Surrogate-model predictions

Formula	Theory	Remark	Result
Fm-3m Ir(111) on Pm-3m KTaO3(110)	ML-predicted r2SCAN+rVV10	this method failed a lab check: work of separation	separation work 1.3 J/m^2
cubic perovskite-structured SrVO3 (110) covered by Pb (001)	ML-predicted r2SCAN+rVV10	this method has passed no lab check, and failed one on pairs that react	ideal work of separation (W_sep) 0.5 J/m^2
orthorhombic PtSi (100) with a tetragonal TaO2 (110) overlayer	ML-predicted r2SCAN+rVV10	-	separation work 1.7 J/m^2
cubic ZrRu (110) with a CuAu-I-type MnPt (110) overlayer	ML-predicted r2SCAN+rVV10	-	separation work 4.1 J/m^2